# Machine-learning estimates for known or invented materials

Calculations on the Si₂N₂O₉/GaAs insulator-semiconductor interface with ML-r2SCAN with hybrid band edges (remark: a learned potential made the glass; this method failed a lab check) yield an electron barrier of 2.6 eV.

Calculations on the Al₀.₆Zr₀.₄O₁.₇/SiGe₃ insulator-semiconductor interface with ML-r2SCAN with hybrid band edges (remark: a learned potential made the glass; this method failed a lab check) yield an electron barrier of 2.3 eV.

With ML-r2SCAN with hybrid band edges, we obtain for the Nb₀.₈Lu₀.₂O₂.₃/GaN insulator-semiconductor interface (remark: a learned potential made the glass; this method failed a lab check) an electron barrier of 0.9 eV.

With ML-r2SCAN with hybrid band edges, we obtain for the SrO/SiGe insulator-semiconductor interface (remark: a learned potential made the glass; this method failed a lab check) an electron barrier of 1.1 eV.

With ML-r2SCAN with hybrid band edges, we obtain for amorphous Lu0.8La0.2O1.5 on GaN (remark: a learned potential made the glass; this method failed a lab check) an electron barrier of 1.4 eV.

With ML-r2SCAN with hybrid band edges, we obtain for the BGaO₃/Ge insulator-semiconductor interface (remark: a learned potential made the glass; this method failed a lab check) an electron barrier of 2.0 eV.

With ML-r2SCAN with hybrid band edges, we obtain for the ScN/ML MoSe₂ insulator-semiconductor interface (remark: a learned potential made the glass; this method failed a lab check) an electron barrier of 0.9 eV.

With ML-r2SCAN with hybrid band edges, we obtain for the Al₀.₆Si₀.₄O₁.₇/ML MoSe₂ insulator-semiconductor interface (remark: a learned potential made the glass; this method failed a lab check) an electron barrier of 2.0 eV.

Calculations on amorphous Si0.7Ga0.3O1.13N0.48 on 4H-SiC with ML-r2SCAN with hybrid band edges (remark: a learned potential made the glass; this method failed a lab check) yield an electron barrier of 1.2 eV.

Calculations on the ZrₓSn₁₋ₓO₂ (x = 0.6)/ML MoS₂ insulator-semiconductor interface with ML-r2SCAN with hybrid band edges (remark: a learned potential made the glass; this method failed a lab check) yield an electron barrier of 0.6 eV.

Calculations on the TiₓZr₁₋ₓO₂ (x = 0.6)/ML MoSe₂ insulator-semiconductor interface with ML-r2SCAN with hybrid band edges (remark: a learned potential made the glass; this method failed a lab check) yield an electron barrier of 0.4 eV.

Calculations on the Sc₀.₈Er₀.₂O₁.₅/GaN insulator-semiconductor interface with ML-r2SCAN with hybrid band edges (remark: a learned potential made the glass; this method failed a lab check; 4f levels left out) yield an electron barrier of 1.6 eV.

With ML-r2SCAN with hybrid band edges, we obtain for the Sc₀.₈La₀.₂O₁.₅/Si insulator-semiconductor interface (remark: a learned potential made the glass; this method failed a lab check) an electron barrier of 1.7 eV.

With ML-r2SCAN with hybrid band edges, we obtain for amorphous Zr0.7P0.3O1.31N0.56 on GaN (remark: a learned potential made the glass; this method failed a lab check) an electron barrier of 1.4 eV.

With ML-r2SCAN with hybrid band edges, we obtain for amorphous Hf2Tb2O7 on GaN (remark: a learned potential made the glass; this method failed a lab check; 4f levels left out) an electron barrier of 1.7 eV.

With ML-r2SCAN with hybrid band edges, we obtain for the Zr₀.₆Sc₀.₄O₁.₈/ML MoS₂ insulator-semiconductor interface (remark: a learned potential made the glass; this method failed a lab check) an electron barrier of 2.2 eV.

Calculations on the Al₀.₉In₀.₁O₁.₂₉N₀.₁₄/GaN insulator-semiconductor interface with ML-r2SCAN with hybrid band edges (remark: a learned potential made the glass; this method failed a lab check) yield an electron barrier of 1.3 eV.

With ML-r2SCAN with hybrid band edges, we obtain for amorphous Sc0.8Zr0.2O1.6 on GaAs (remark: a learned potential made the glass; this method failed a lab check) an electron barrier of 1.9 eV.

Calculations on the P₂O₅/Ge₇Sn insulator-semiconductor interface with ML-r2SCAN with hybrid band edges (remark: a learned potential made the glass; this method failed a lab check) yield an electron barrier of 4.6 eV.

Calculations on the BaCaO₂/Si insulator-semiconductor interface with ML-r2SCAN with hybrid band edges (remark: a learned potential made the glass; this method failed a lab check) yield an electron barrier of 0.9 eV.

With ML-r2SCAN with hybrid band edges, we obtain for amorphous Si0.9Lu0.1O1.95 on 4H-SiC (remark: a learned potential made the glass; this method failed a lab check) an electron barrier of 2.6 eV.

With ML-r2SCAN with hybrid band edges, we obtain for the Si₀.₈Al₀.₂O₁.₃₈N₀.₃₅/GaAs insulator-semiconductor interface (remark: a learned potential made the glass; this method failed a lab check) an electron barrier of 3.4 eV.

With ML-r2SCAN with hybrid band edges, we obtain for amorphous Lu0.7Al0.3O0.91N0.39 on 4H-SiC (remark: a learned potential made the glass; this method failed a lab check) an electron barrier of 0.1 eV.

Calculations on the HfₓTi₁₋ₓO₂ (x = 0.7)/InGaAs₂ insulator-semiconductor interface with ML-r2SCAN with hybrid band edges (remark: a learned potential made the glass; this method failed a lab check) yield an electron barrier of 2.2 eV.

With ML-r2SCAN with hybrid band edges, we obtain for the Hf₀.₆Ba₀.₄O₁.₆/InGaAs₂ insulator-semiconductor interface (remark: a learned potential made the glass; this method failed a lab check) an electron barrier of 2.8 eV.

Calculations on amorphous Si0.7Al0.3O0.74N0.74 on GaN with ML-r2SCAN with hybrid band edges (remark: a learned potential made the glass; this method failed a lab check) yield an electron barrier of 2.8 eV.

With ML-r2SCAN with hybrid band edges, we obtain for amorphous B0.6Sr0.4O1.3 on Ge (remark: a learned potential made the glass; this method failed a lab check) an electron barrier of 3.2 eV.

With ML-r2SCAN with hybrid band edges, we obtain for the Ga₀.₅Sm₀.₅O₁.₀₉N₀.₂₇/Si insulator-semiconductor interface (remark: a learned potential made the glass; this method failed a lab check; 4f levels left out) an electron barrier of 0.8 eV.

Calculations on the In₀.₆Zr₀.₄O₁.₀₃N₀.₄₄/4H-SiC insulator-semiconductor interface with ML-r2SCAN with hybrid band edges (remark: a learned potential made the glass; this method failed a lab check) yield an electron barrier of -1.6 eV.

Calculations on amorphous Nb0.7In0.3O2.2 on 4H-SiC with ML-r2SCAN with hybrid band edges (remark: a learned potential made the glass; this method failed a lab check) yield an electron barrier of -0.3 eV.

With ML-r2SCAN with hybrid band edges, we obtain for the Si₀.₉Y₀.₁O₀.₄₃N₁.₀₁/ML MoTe₂ insulator-semiconductor interface (remark: a learned potential made the glass; this method failed a lab check) an electron barrier of 1.7 eV.

With ML-r2SCAN with hybrid band edges, we obtain for the Tm₀.₇Si₀.₃O₁.₆₅/ML MoS₂ insulator-semiconductor interface (remark: a learned potential made the glass; this method failed a lab check; 4f levels left out) an electron barrier of 3.2 eV.